Estimates for ideal, clean interfaces

- Ta<sub>5</sub>B<sub>6</sub> (010) (Cmmm)/barium hexafluorostannate (10-10) (R-3): ML-predicted r2SCAN+rVV10 (remark: this method failed a lab check: work of separation) work of interfacial separation 0.89 J/m²
- bismuth (01-12) (R-3m)/RbHoSe<sub>2</sub> (10-14) (R-3m): ML-predicted r2SCAN+rVV10 (remark: this method failed a lab check: work of separation) work of interfacial separation 0.38 J/m²
- lanthanum (111) on a vanadium carbide (001) (rock salt type) substrate: ML-predicted r2SCAN+rVV10 (remark: this method has passed no lab check, and failed one on pairs that react) work of separation (WoS) 2.49 J/m²
- cadmium diarsenide (100) (I4<sub>1</sub>22)/SrSi<sub>6</sub>N<sub>8</sub> (010) (Imm2): ML-predicted r2SCAN+rVV10 work of interfacial separation 1.19 J/m²
- Ga(010) on GeO2(0001) (quartz structure): ML-predicted r2SCAN+rVV10 (remark: this method failed a lab check: a work of adhesion's change between two substrates) work of separation (WoS) 0.3 J/m²
- ScAuSn (110) (F-43m)/copper indium sulfide (110) (I-42d): ML-predicted r2SCAN+rVV10 work of interfacial separation 1.39 J/m²
- iridium (110) (Fm-3m)/Th<sub>2</sub>N<sub>2</sub>Te (102) (I4/mmm): ML-predicted r2SCAN+rVV10 (remark: this method failed a lab check: work of separation) work of interfacial separation 2.26 J/m²
- cobalt (111) (Fm-3m)/Zr<sub>2</sub>Se (010) (Pnnm): ML-predicted r2SCAN+rVV10 work of interfacial separation 3.62 J/m²